Estimated by a model fitted to DFT

[ML-r²SCAN+rVV10] Fm-3m Cs2ZrCl6 (100) covered by I4/mmm Mn2Au (001) (remark: this method failed a lab check: work of separation): ideal work of separation (W_sep) = 0.2 J m⁻²
[ML-r²SCAN+rVV10] Pm-3m HoTl (110) covered by C2/c Cu6Sn5 (001): ideal work of separation (W_sep) = 2.25 J m⁻²
[ML-r²SCAN+rVV10] P42/mnm ZnF2 (100) covered by P63/m Si3N4 (10-10): ideal work of separation (W_sep) = 1.62 J m⁻²
[ML-r²SCAN+rVV10] I4/mcm Ta2Ni (101) covered by P63/mmc Mg (10-10): ideal work of separation (W_sep) = 2.82 J m⁻²
[ML-r²SCAN+rVV10] Fm-3m PtSn2 (111) covered by Pnma Cr3C2 (001): ideal work of separation (W_sep) = 2.29 J m⁻²
[ML-r²SCAN+rVV10] F-43m SiC (100) covered by I4/mmm Ba2HfS4 (001): ideal work of separation (W_sep) = 1.64 J m⁻²
[ML-r²SCAN+rVV10] P6/mmm MgB2(0001) on R-3m Ti8C5(01-15): ideal work of separation (W_sep) = 5.09 J m⁻²
[ML-r²SCAN+rVV10] P63/mmc V2AlC(0001) on Imm2 Cu2SnTe3(010): ideal work of separation (W_sep) = 2.62 J m⁻²
[ML-r²SCAN+rVV10] F-43m CdS (110) covered by Pm-3m BaNbO3 (100) (remark: this method failed a lab check: work of separation): ideal work of separation (W_sep) = 0.97 J m⁻²
[ML-r²SCAN+rVV10] Rh(111) on MgTiO3(10−14) (ilmenite structure) (remark: this method failed a lab check: a work of adhesion's change between two substrates): separation work = 1.2 J m⁻²
[ML-r²SCAN+rVV10] P63/mmc Pt2B (0001) covered by Fd-3m YNi2 (110): ideal work of separation (W_sep) = 4.18 J m⁻²
[ML-r²SCAN+rVV10] P-3m1 Tm2O2S (0001) covered by Pm-3m ScRh3 (100) (remark: this method failed a lab check: work of separation): ideal work of separation (W_sep) = 2.21 J m⁻²